Neural-network predictions for materials that may not exist

When PdNi6Rh (space group P-6m2) is calculated with ML-r2SCAN, the logarithmic volume derivative of the magnetic moment is 0.78.
When rhombohedral BaCo₂(AsO₄)₂ (BCAO) (space group R3̄) is calculated with ML-r²SCAN+U, the logarithmic volume derivative of the magnetic moment is 0.01.